Surrogate-model predictions for possibly hypothetical materials:

We ran ML-HSE06 on the Dy_i defect in Dy(NO3)3 (P21/c, monoclinic) (remark: further charges may be stable; 4f levels left out) and found that its (+/0) donor level above the valence band is 3.57 eV.
When As17Ga2S81 glass is calculated with ML-r2SCAN+D3 (remark: a learned potential made the glass), the predicted gap without tail states is 2.14 eV.
When InNbO4(010) with a RbI(100) overlayer is calculated with ML-r2SCAN+rVV10 with HSE06 band edges, the VBM of RbI relative to InNbO4 is 0.78 eV.
When a film of K2Pt(111) on NiSi(001) is calculated with ML-r2SCAN+rVV10 (remark: this method failed a lab check), the work of separation is 1.47 J/m2.
We ran ML-r²SCAN on the (0001) face of Zr32O9V27 (R-3m, rhombohedral) and found that its surface energy per unit area is 1.94 J/m2.
When a dilute solid solution of yttrium in Zn (P63/mmc, hexagonal) is calculated with ML-r²SCAN, the solution energy relative to the elemental solute is -0.56 eV.
When NbNiS2 (P21/c, monoclinic) is calculated with ML-r2SCAN+rVV10, the ωp is 1.02 eV.
We ran an ML model of a dielectric-dependent hybrid+SOC on SrSn0.25Ti0.75O3/NaSbO3 on KTa0.5Sb0.5O3(001) (remark: this method failed a lab check) and found that its CBM of NaSbO3 relative to SrSn0.25Ti0.75O3 is -1.51 eV.
When Si3GeAs4O18 (P1, triclinic) is calculated with ML-HSE06, the predicted band gap Eg is 5.51 eV.
We ran ML-r2SCAN+rVV10 on SiONH (Pnma, orthorhombic) and found that its κL (avg., isotopically pure, 300 K, r2SCAN-BTE) is 30.9 W/(m·K).
We ran ML-r2SCAN+rVV10 on SnO2-In2O3-SiO2 glass (23.4 mol% SiO2 and 17 mol% In2O3, balance SnO2) (remark: a learned potential made the glass) and found that its energy of formation ΔEf is -1.98 eV atom⁻¹.
When KZn4(PO4)3 (Pccn, orthorhombic) is calculated with ML-r²SCAN, the incompressibility is 55 GPa.
When the Mg_Ga defect in ordered Ga0.25Al0.75As (P-43m, cubic) (under the most favorable growth conditions for the defect) is calculated with ML-r2SCAN with HSE06 band edges (remark: further charges may be stable), the formation energy ΔEf with the Fermi level at the center of the bandgap is 0.33 eV.
When the Pr_Y defect in Y2Si2O7 (P21/c, monoclinic) (under the most favorable growth conditions for the defect) is calculated with ML-r2SCAN with HSE06 band edges (remark: further charges may be stable), the formation energy ΔEf with the Fermi level at the center of the bandgap is 0.28 eV.
When SnRuTe (P21/c, monoclinic) is calculated with ML-HSE06, the predicted band gap Eg is 0.44 eV.
We ran ML-HSE06+SOC on the junction between In0.6875Al0.3125As0.4375P0.5625 and InxGa1−xAs (x = 0.375) (substrate: In0.625Ga0.375Sb(001)) (remark: this method failed a lab check) and found that its VBM of In0.6875Al0.3125As0.4375P0.5625 relative to In0.375Ga0.625As is -0.35 eV.